Estimated by a model fitted to DFT

{"compound": "P6/mmm TiB2(10-12) on F-43m GaSb(100)", "method": "ML-r2SCAN+rVV10", "remark": "this method failed a lab check: work of separation", "work of separation [J/m²]": 2.69}
{"compound": "tetragonal MoO2(100)/cubic Na2S(110) interface", "method": "ML-r2SCAN+rVV10", "remark": "this method failed a lab check: work of separation", "work of separation [J/m²]": 0.57}
{"compound": "hexagonal Hf5Ge3(0001)/cubic Ba3SnO(111) interface", "method": "ML-r2SCAN+rVV10", "work of separation [J/m²]": 2.3}
{"compound": "Fd-3m La2Sn2O7(100) on Cmc21 Bi2SiO5(100)", "method": "ML-r2SCAN+rVV10", "work of separation [J/m²]": 1.91}